Properties predicted by machine learning for materials that may not exist:

With ML-r2SCAN+rVV10, we obtain for C2/c Y2MoO6(010) on P21/c Ca3WO6(10-1) a shortest distance across of 2.08 Å.